Neural-network predictions (not calculations):

Calculations on Ga3In3AsPSe4S2 [R-3m] with ML-r²SCAN+rVV10 yield an effective mass of electrons of 0.155 m_e.
With ML-r²SCAN+U, we obtain for Cr2LaLuO8 [F222] an effective mass of electrons of 4.5 m_e.
With ML-DFT-r2SCAN, we obtain for Ba2Hg(BO3)2 [P-42m] an effective mass of electrons of 0.59 m_e.
With ML-r²SCAN+rVV10, we obtain for C8H10N2O3 [Cc] an effective mass of electrons of 6.9 m_e.
With ML-DFT-r2SCAN, we obtain for AuMo7Ga17O48 [R-3] an effective mass of electrons of 12.9 m_e.
Calculations on Ge12H12O3SeMo [P-1] with ML-r²SCAN+rVV10 yield an effective mass of electrons of 2.16 m_e.
Calculations on S7H7LiO4 [P21/c] with ML-r²SCAN+rVV10 yield an effective mass of electrons of 4.3 m_e.
Calculations on K2Mn7OF17 [P-1] with ML-r²SCAN+U yield an effective mass of electrons of 4.7 m_e.
With ML-DFT-r2SCAN, we obtain for Ag5Pa5Li4Na6S20 [C2] an effective mass of electrons of 16.4 m_e.
With ML-r²SCAN+rVV10, we obtain for Cs9Sn4Ge2Br21 [R-3m] an effective mass of electrons of 0.42 m_e.
With ML-r²SCAN+rVV10, we obtain for LiUI6 [C2] an effective mass of electrons of 8.2 m_e.
Calculations on tristrontium aluminate [R3] with ML-DFT-r2SCAN yield an effective mass of electrons of 0.46 m_e.